Estimates, from a fitted model

# ML-estimated formation enthalpy [eV per atom]; ML-estimated volume per atom [Å³]
P63/mmc Th2Co17 | -0.10, 13.3
Li11Pu5Si16 | -0.47, 17.3
SiTh3Sn6O20 | -2.73, 13.1
Th2Ge6Cl10O11 | -2.08, 21
ThB | -0.51, 19.2
ThCo2 | -0.25, 16.5
P21/c UWO6 | -2.67, 15.8
Th2Si | -0.62, 27